Estimated by a model fitted to DFT

α-Al2O3 in R-3c, Hf-for-Al substitution complexed with a Sr-for-Al substitution (Hf_{Al}–Sr_{Al}); ML-estimated HSE06; binding energy E_b (energy cost of separating the pair) for (Hf_{Al}-Sr_{Al})[2+] formed from Hf_{Al}[+] + Sr_{Al}[+]: 0.18 eV
ferroelectric orthorhombic HfO2, C-for-O substitution complexed with an In-for-Hf substitution (C_{O}–In_{Hf}); surrogate HSE06; binding energy E_b (energy cost of separating the pair) for (C_{O}-In_{Hf})[5+] formed from C_{O}[6+] + In_{Hf}[-]: 1.55 eV
monoclinic ZrO2 in P21/c, I on O's site next to Ta on Zr's site; estimated HSE06; binding energy E_b (energy cost of separating the pair) for neutral pair from neutral constituents: 0.65 eV
3C-SiC in F-43m, C-site vacancy complexed with Fe at an interstitial site (V_{C}–Fe_{i}); surrogate HSE06; binding energy E_b (energy cost of separating the pair) for (V_{C}-Fe_{i})[3+] formed from V_{C}[2+] + Fe_{i}[+]: 0.38 eV